Estimates for ideal, clean interfaces

At the surrogate r²SCAN+rVV10 level, PtCoO2(01-12) (R-3m)/Pt(110) (Fm-3m) shows a work of separation of 2.66 J/m². According to surrogate r²SCAN+rVV10, ScAl3(110) (Pm-3m)/ZnSnP2(110) (I-42d) (remark: this method failed a lab check: work of separation) has a work of separation of 1.95 J/m². At the surrogate r²SCAN+rVV10 level, TbPO4(100) (I4_1/amd)/RbSmO2(0001) (R-3m) shows a work of separation of 0.53 J/m². According to surrogate r²SCAN+rVV10, K2PdCl6(110) (Fm-3m)/BAs(110) (F-43m) has a work of separation of 0.92 J/m². At the surrogate r²SCAN+rVV10 level, NiAs(10-10) (P6_3/mmc)/Ti3O(0001) (P-31c) shows a work of separation of 3.72 J/m². At the surrogate r²SCAN+rVV10 level, CoSi2(111) (Fm-3m)/MgPd(100) (Pm-3m) shows a work of separation of 3.45 J/m². According to surrogate r²SCAN+rVV10, Mg3NF3(100) (Pm-3m)/XeF2(101) (I4/mmm) has a work of separation of 0.72 J/m². According to surrogate r²SCAN+rVV10, TaGe2(0001) (P6_222)/CuBS2(103) (I-42d) (remark: this method failed a lab check: work of separation) has a work of separation of 1.37 J/m². At the surrogate r²SCAN+rVV10 level, NiAl(110) (Pm-3m)/TlBr(110) (Pm-3m) (remark: this method failed a lab check: work of separation) shows a work of separation of 0.59 J/m². According to surrogate r²SCAN+rVV10, TiSi2(001) (C54 structure) with a Be(0001) overlayer (remark: this method has passed no lab check, and failed one on pairs that react) has a work of separation of 2.72 J/m². At the surrogate r²SCAN+rVV10 level, TaSb2(10-1) (C2/m)/NiSb2(101) (Pnnm) shows a work of separation of 1.07 J/m². According to surrogate r²SCAN+rVV10, Sb2Te2Se(0001) (R-3m)/La2O2S(0001) (P-3m1) has a work of separation of 0.36 J/m².